Estimated by a model fitted to DFT

## alpha-aluminum(III) oxide, defect pair of Fe replacing Al and Ge replacing Al
surrogate HSE results
complex binding energy for (Fe$_{\mathrm{Al}}$–Ge$_{\mathrm{Al}}$)$^{2-}$ formed from Fe$_{\mathrm{Al}}^{-}$ + Ge$_{\mathrm{Al}}^{-}$ (energy cost of separating the pair): -0.19 eV

## zinc-blende GaAs (F-43m), In on Ga's site next to interstitial F
ML-estimated HSE results
complex binding energy for (In$_{\mathrm{Ga}}$–F$_{\mathrm{i}}$)$^{+}$ formed from In$_{\mathrm{Ga}}^{0}$ + F$_{\mathrm{i}}^{+}$ (energy cost of separating the pair): -0.07 eV

## 4H-carborundum, defect pair of As replacing Si and the Cr interstitial
ML-estimated HSE results
complex binding energy for (As$_{\mathrm{Si}}$–Cr$_{\mathrm{i}}$)$^{3+}$ formed from As$_{\mathrm{Si}}^{+}$ + Cr$_{\mathrm{i}}^{2+}$ (energy cost of separating the pair): -1.05 eV

## monoclinic gallium sesquioxide, defect pair of Ti replacing Ga and Ti replacing Ga
ML-estimated HSE results
complex binding energy for (Ti$_{\mathrm{Ga}}$–Ti$_{\mathrm{Ga}}$)$^{0}$ formed from Ti$_{\mathrm{Ga}}^{0}$ + Ti$_{\mathrm{Ga}}^{0}$ (energy cost of separating the pair): 0 eV

## GaN (gallium mononitride), defect pair of Zn replacing Ga and the O interstitial
estimated HSE results
complex binding energy for (Zn$_{\mathrm{Ga}}$–O$_{\mathrm{i}}$)$^{-}$ formed from Zn$_{\mathrm{Ga}}^{-}$ + O$_{\mathrm{i}}^{0}$ (energy cost of separating the pair): 0.16 eV

## rutile titanium(IV) oxide (P4$_{2}$/mnm), defect pair of Ta replacing Ti and the Co interstitial
estimated HSE results
complex binding energy for (Ta$_{\mathrm{Ti}}$–Co$_{\mathrm{i}}$)$^{0}$ formed from Ta$_{\mathrm{Ti}}^{0}$ + Co$_{\mathrm{i}}^{0}$ (energy cost of separating the pair): 0.18 eV

## AlN (aluminium nitride), defect pair of Cd replacing Al and the H interstitial
surrogate HSE results
complex binding energy for Fermi level in the middle of the gap (energy cost of separating the pair): 1.21 eV

## InP (indium monophosphide), defect pair of F replacing P and Zn replacing In
ML-estimated HSE results
complex binding energy for (F$_{\mathrm{P}}$–Zn$_{\mathrm{In}}$)$^{-}$ formed from F$_{\mathrm{P}}^{0}$ + Zn$_{\mathrm{In}}^{-}$ (energy cost of separating the pair): 0.36 eV